{"compound": "CaSnO3", "space_group": "P-1", "system": "(011) surface, from the bulk band edges", "method": "ML-HSE06", "ionization potential (IP) [eV]": 7.08}
{"compound": "AsS2", "space_group": "P21/c", "system": "vacancy on the arsenic sublattice (V_{As})", "method": "ML-r2SCAN+rVV10 with HSE06 band edges", "remark": "further charges may be stable", "transition level ε(0/+) measured from the VBM [eV]": 0.66}
{"compound": "Ba2ScGeS5", "space_group": "Cmc21", "method": "ML-r2SCAN+rVV10", "E_f [eV atom⁻¹]": -1.85}
{"compound": "LaYMg4V2O12", "space_group": "Cc", "system": "(10-1) surface, from the bulk band edges", "method": "ML-r2SCAN", "ionization potential (IP) [eV]": 6.85}
{"compound": "NaBa3Eu3Si6O20", "space_group": "P21", "method": "ML-r2SCAN", "static dielectric constant": 10.5}
{"compound": "a-Al2O3 with a Ni3Tc metal gate", "method": "ML-r2SCAN", "remark": "a learned potential made the glass", "unrelaxed work of separation [J m⁻²]": 1.54}
{"compound": "NaNi17MnIn36Sn5", "space_group": "P1", "method": "ML-PBEsol", "bulk modulus [GPa]": 83}
{"compound": "Ag6Hg3Te7Pd15", "space_group": "P4/mbm", "system": "neutral vacancy on the palladium sublattice (V_{Pd}), Pd-rich", "method": "ML-r2SCAN", "formation energy [eV]": 0.31}